cubic ZnSe2(100) grown on orthorhombic Sr3P4(010)
functional: ML-r2SCAN+rVV10 with HSE06 band edges
ΔEv (film relative to the substrate): -0.20 eV